Surrogate-model predictions

Cmcm ScGe2(010) on Im-3m V(100) was studied in ML-predicted r²SCAN+rVV10, where its separation work equals 3.92 J/m².
Within ML-predicted r²SCAN+rVV10, V6Si5 (010) grown on YB2 (10-10) is found to have a separation work of 4.9 J/m².